Learned estimates of DFT results for known or invented materials (not calculations).

Compound	Space group	Case	Theory	Remark	Result
Ca$_{5}$Te$_{3}$	Amm2	-	ML-r²SCAN+rVV10	-	energy of formation -1.4 eV/atom
NaFeMgAlO$_{6}$	P2$_{1}$	-	ML-r²SCAN	-	shear modulus 78 GPa
Al7In8GaAs16	Pna21	(110) surface	ML-r²SCAN+rVV10	-	ionization energy 5.3 eV
PbZr0.25Hf0.75O3/LaIn0.25Y0.75O3 on SrZrO3(001)	-	-	an ML model of a dielectric-dependent hybrid+SOC	this method failed a lab check	hole barrier from the first layer into the second 0.8 eV
α-Ga$_{2}$O$_{3}$(0001) with a Sc$_{5}$Pb$_{3}$ overlayer	-	-	ML-r²SCAN with HSE06 band edges	this method failed a lab check	electron barrier -0.1 eV
Cu$_{2}$Mg$_{28}$AlSbO$_{32}$	Cmmm	-	ML-r²SCAN	-	bulk modulus 159 GPa
P$_{2}$HPb$_{2}$O$_{8}$F	C2/c	-	ML-r²SCAN+rVV10	-	bulk modulus 67 GPa
NbC(100)/monolayer WSi$_{2}$N$_{4}$ contact	-	-	ML-r²SCAN+rVV10	-	unrelaxed work of separation 0.4 J/m²